NdB<sub>6</sub>(111) (Pm-3m)/V<sub>6</sub>Si<sub>5</sub>(010) (Ibam) / ML-r2SCAN+rVV10 (remark: this method failed a lab check) / ideal work of separation: 2.48 J/m^2
TaAs(103) (I4<sub>1</sub>md)/MgWO<sub>4</sub>(110) (C2/m) / ML-r2SCAN+rVV10 (remark: this method failed a lab check) / ideal work of separation: 0.47 J/m^2
Ti(0001) (P6<sub>3</sub>/mmc)/RuSi(100) (P2<sub>1</sub>3) / ML-r2SCAN+rVV10 (remark: this method failed a lab check) / ideal work of separation: 4.94 J/m^2
InTe(110) (Fm-3m)/SnTe(100) (Fm-3m), lattice match 4 / ML-r2SCAN+rVV10 (remark: this method failed a lab check) / ideal work of separation: 0.52 J/m^2
SrGd<sub>2</sub>O<sub>4</sub>(001) (Pnma)/YbSi<sub>2</sub>(11-20) (P6/mmm) / ML-r2SCAN+rVV10 (remark: this method failed a lab check) / ideal work of separation: 1.20 J/m^2
KCuO<sub>2</sub>(010) (Cmcm)/Si(100) (Fd-3m), lattice match 2 / ML-r2SCAN+rVV10 (remark: this method failed a lab check) / ideal work of separation: 0.46 J/m^2
HoAs(100) (Fm-3m)/SrTiO<sub>3</sub>(11-20) (R3m) / ML-r2SCAN+rVV10 (remark: this method failed a lab check) / ideal work of separation: 1.08 J/m^2
MgGeO<sub>3</sub>(11-1) (C2/c)/Rb<sub>2</sub>CaH<sub>4</sub>(001) (I4/mmm) / ML-r2SCAN+rVV10 (remark: this method failed a lab check) / ideal work of separation: 0.80 J/m^2